| Compound | Symmetry | System | Method | Remark | Result |
|---|---|---|---|---|---|
| HgZr2O4 | Cmcm | O migration by the interstitial mechanism, charge: -2, path: the easiest | ML-r2SCAN+U on a learned potential's paths | - | migration energy barrier 0.9 eV |
| La$_{0.5}$Bi$_{0.5}$ScO$_3$/PbSnO$_3$ heterojunction, strained to NdScO$_3$ (001) | - | - | an ML model of a dielectric-dependent hybrid + SOC | this method failed a lab check | valence band step from PbSnO$_3$ to La$_{0.5}$Bi$_{0.5}$ScO$_3$ 0.2 eV |
| barium metatantalate | P2$_1$/c, monoclinic | T = 300 K | ML-DFT (r2SCAN) | - | isotopically pure κ$_{ph}$ 3 W/mK |
| P4/mmm TiAl(101) on I4/mmm SnF4(001) | - | - | ML-r2SCAN+rVV10 | this method failed a lab check | ideal work of separation (W$_{sep}$) 2.7 J m⁻² |
| BaGe on Ga2AsP(001) | - | - | ML-r2SCAN with HSE06 band edges | this method failed a lab check | barrier height Φ$_{Bn}$ 1.0 eV |
| manganese molybdenum sulfide (MnMo$_2$S$_4$) | C2/m, monoclinic | - | ML-r2SCAN+U and HSE06 | - | ε$_∞$ 12 |
| MgS/GaAs$_{0.8125}$P$_{0.1875}$ heterojunction, strained to GaAs (001) | - | - | ML-HSE06 + SOC | this method failed a lab check | valence band step from GaAs$_{0.8125}$P$_{0.1875}$ to MgS -2.4 eV |
| Mg-Li-Ga compound Mg$_8$Li$_4$Ga | I4/mmm, tetragonal | - | ML-DFT (r2SCAN) | - | compression modulus 33 GPa |
| TiNi/AlSb(001) metal-semiconductor junction | - | - | ML-DFT (r2SCAN) | - | energy per unit interface area 0.5 J m⁻² |
| cubic pyrochlore Ca$_2$Ta$_2$O$_7$(100) covered by TaN(10$\bar{1}$0) (P$\bar{6}$2m) | - | - | ML-r2SCAN+rVV10 with HSE06 band edges | this method failed a lab check | barrier height Φ$_{Bn}$ 1.2 eV |
| A15 tantalum metal | - | dilute solid solution of bismuth | ML-DFT (r2SCAN) | - | heat of solution with respect to the pure elemental solute 0.5 eV |
| Ca-Zr-Ag-Ir compound Ca$_3$Zr$_6$Ag$_6$Ir | Amm2, orthorhombic | - | ML-DFT (r2SCAN) | - | compression modulus 77 GPa |